| Compound | Symmetry | Method | Reflectance R(λ_dip) [%] |
|---|---|---|---|
| tetragonal Mo4V5Pt | P4/mmm, #123 | ML-DFT (r2SCAN) | 55.3 |
| tetragonal SnIn4Sr5 | P4/mmm, #123 | ML-DFT (r2SCAN) | 51.1 |
| tetragonal GaCo4La2Si3 | P4mm, #99 | ML-DFT (r2SCAN) | 41.1 |
| orthorhombic AlPtSi | Pnma, #62 | ML-DFT (r2SCAN) | 26.1 |